We used a machine-learned model to estimate what the named method would give for every value below; these are not calculations or measurements. Some random noise has been added.

The interstitial detachment energy (cost of moving the added interstitial far from the cluster, all species neutral) obtained with ML-HSE06 for the Ni_i defect bound to a monovacancy with one Ga substituted in its first shell in diamond-cubic Ge is 3.25 eV.
Entry for interstitial W next to interstitial Zr in diamond cubic Si (Fd-3m): ML-HSE06 binding energy (positive = bound) for neutral pair from neutral constituents = about 0.86 eV.
Our ML-HSE06 estimate of the trap binding energy (last interstitial only, all species neutral, positive if trapped) for chromium at an interstitial site trapped by a vacancy decorated with two Be on adjacent substitutional sites in α-germanium is 2.3 eV.
The predicted association energy (neutral defects, positive if bound) for the (Mo(Ge) + Re(Ge)) complex in α-Ge, using ML-HSE06, is about 1.54 eV.
Within ML-HSE06, the binding energy of the added interstitial for the carbon interstitial attached to a vacancy whose nearest neighbours include four In in elemental silicon-I (remark: all defects neutral) comes to 1.25 eV.
With exchange and correlation described by ML-HSE06, the trap binding energy (last interstitial only, all species neutral, positive if trapped) for an extra chlorine atom between lattice sites attached to a cluster of one Zn substituted next to a vacancy in diamond cubic silicon (Fd-3m, no. 227) is 4.31 eV.
For interstitial chromium bound to a complex of one vacancy and four N on adjoining lattice sites in diamond-cubic Ge (Fd-3m), the ML-HSE06 interstitial trapping energy (energy before capture minus energy after, neutral charge states throughout) is 2.1 eV.
According to ML-HSE06, the binding energy of the added interstitial for an extra aluminum atom between lattice sites held at the vacancy-centred In3V cluster in silicon-I (remark: all defects neutral) equals 1.97 eV.
Our ML-HSE06 estimate of the pairing energy (energy released on pairing) for neutral pair from neutral constituents for a pair made of a F interstitial and a Zr interstitial in zinc-blende Si₀.₅Ge₀.₅ (F-43m, an ordered alloy) is 1.68 eV.
ML-HSE06 interstitial trapping energy (energy before capture minus energy after, neutral charge states throughout) for the defect in diamond cubic Si (Fd-3m) made by adding an interstitial gold atom to a vacancy with two Be on neighbouring lattice sites: 5.10 eV.
Turning to Co on Si's site next to interstitial Pd in diamond cubic Si (Fd-3m), the ML-HSE06 association energy (energy cost of separating the pair) for neutral pair from neutral constituents amounts to about 1.8 eV.
What does ML-HSE06 give for the interstitial detachment energy (cost of moving the added interstitial far from the cluster, all species neutral) of the complex formed when a single molybdenum interstitial joins a vacancy decorated with three Se on adjacent substitutional sites in diamond-cubic Ge (Fd-3m)? about 1.8 eV.
Within ML-HSE06, the trapping energy (energy released when the neutral cluster binds one more neutral interstitial) for the complex formed when iron at an interstitial site joins a vacancy decorated with three Sn on adjacent substitutional sites in α-germanium comes to about 2.1 eV.
The ML-HSE06 result for the binding energy of the complex (neutral pair from neutral constituents, energy cost of separating the pair) of the zinc–iron complex (Zn_Ge–Fe_i) in diamond-cubic Ge is about 1.2 eV.
Evaluating the Eb (neutral pair from neutral constituents, positive = bound) for bismuth on a lattice site next to cobalt on a lattice site in silicon-I with ML-HSE06 gives 1.44 eV.
